These calculated values have been blurred a little, so none is exact

According to approximate HSE, a pair made of a lithium interstitial and sulfur replacing oxygen in monoclinic HfO2 (P21/c, #14) (remark: S_O–Li_i(+7) may not be converged; S_O–Li_i(+5) may not be converged; the host may rearrange around S_O–Li_i(+7); a level of S_O–Li_i may be missing) has a transition level above valence band (+7/+5) of 0.76 eV.